MgTi on amorphous Al2O3 by ML-DFT (r2SCAN) (remark: a learned potential made the glass; this method failed a lab check) -> effective work function of the metal on the dielectric 3.4 eV
crystalline WZr on amorphous Al2O3 by ML-DFT (r2SCAN) (remark: a learned potential made the glass; this method failed a lab check) -> effective work function of the metal on the dielectric 3.8 eV